Estimates, from a fitted model

For each compound: ML-estimated lattice thermal conductivity κ_L [W/(m K)]; ML-estimated highest phonon frequency [wavenumbers]; ML-estimated total thermal conductivity [W/(m K)]
Na3GaBi2 is 0.73, 220, 1.0
Ca$_{5}$In$_{2}$Bi$_{6}$ is 0.86, 180, 10
Sr$_{4}$Ga$_{4}$Hg$_{3}$O$_{13}$ is 1.72, 730, 1.9
La$_{0.91}$Fe$_{4}$Sb$_{2.394}$O$_{9.576}$ is 2.83, 720, 2.0
Sr$_{3}$AlP$_{3}$ is 1.87, 390, 1.6
CaAg$_{2}$Te$_{2}$ is 0.54, 170, 0.60
Li$_{4}$BeP$_{2}$ is 3.13, 680, 4.5
YbZn$_{2}$Bi$_{2}$ is 2.15, 160, 1.9